Task: estimate the ML-r2SCAN+rVV10 with HSE06 band edges result for the LiCl(110)/CuPd(110) interface.
Answer: Φ_Bn 4.1 eV

Task: estimate the ML-r2SCAN+rVV10 with HSE06 band edges result for Nb(110) on C(111) (diamond structure).
Answer: Φ_Bn 4.0 eV